| formula | symmetry | method | result |
|---|---|---|---|
| orthorhombic MnV$_2$N$_3$ | Amm2 | ML-GGA-PBEsol | phonon-limited resistivity at 300 K 39.2 μΩ cm |
| monoclinic Be$_2$In$_3$Al$_2$Si$_2$N$_9$ | C2 | ML-r²SCAN | mean electron mass 0.31 m_e |